Within ML-r²SCAN, tetragonal WMo12Nb (P4/mmm, #123) is found to have a lowest plasmon energy of 11.0 eV.